Learned estimates of DFT results for materials that may not exist (not first-principles results)

[ML-r2SCAN+rVV10] Fr2GeSeS2 [Imm2]: net magnetization = 0.00 μ_B/atom